Estimates from a network trained on simulations for known or invented materials (not simulated directly):

With ML-r2SCAN+rVV10, we obtain for a-As21Ge7Sb4Te68 (remark: a learned potential made the glass) an elastic modulus (E) of 19.6 GPa. With ML-r2SCAN+rVV10, we obtain for a-Al0.44Y0.39La0.17O0.6N0.6 (remark: a learned potential made the glass) an elastic modulus (E) of 116 GPa. With ML-r2SCAN+rVV10, we obtain for amorphous Ge19Sn10Te71 (remark: a learned potential made the glass) an elastic modulus (E) of 22.1 GPa. With ML-r2SCAN+rVV10, we obtain for amorphous N81Ti19 oxide (remark: a learned potential made the glass) an elastic modulus (E) of 42.5 GPa. With ML-r2SCAN+rVV10, we obtain for amorphous 52Ta2O5–40SiO2–8Y2O3 (mol%) (remark: a learned potential made the glass) an elastic modulus (E) of 83 GPa. Calculations on amorphous 65.4SiO2–23.5B2O3–11.1TeO2 (mol%) with ML-r2SCAN+rVV10 (remark: a learned potential made the glass) yield an elastic modulus (E) of 43.2 GPa. Calculations on amorphous 65TeO2–25BaO–10PbO (mol%) with ML-r2SCAN+rVV10 (remark: a learned potential made the glass) yield an elastic modulus (E) of 33.0 GPa. Calculations on a-Si36Se55Hf9 with ML-r2SCAN+rVV10 (remark: a learned potential made the glass) yield an elastic modulus (E) of 24.3 GPa. With ML-r2SCAN+rVV10, we obtain for a-P63Se37 (remark: a learned potential made the glass) an elastic modulus (E) of 18.7 GPa. Calculations on a-Si0.86Y0.14O0.905N0.683 with ML-r2SCAN+rVV10 (remark: a learned potential made the glass) yield an elastic modulus (E) of 137 GPa. Calculations on amorphous 69TeO2–31SiO2 (mol%) with ML-r2SCAN+rVV10 (remark: a learned potential made the glass) yield an elastic modulus (E) of 50.0 GPa. Calculations on amorphous La65In35 oxide with ML-r2SCAN+rVV10 (remark: a learned potential made the glass) yield an elastic modulus (E) of 82 GPa.